Estimated by a model fitted to DFT

ML-estimated r2SCAN+rVV10 run on tetragonal Nb5Se4(100) on a cubic CeO2(111) substrate (remark: this method failed a lab check: work of separation) finished: separation work = 0.8 J m⁻²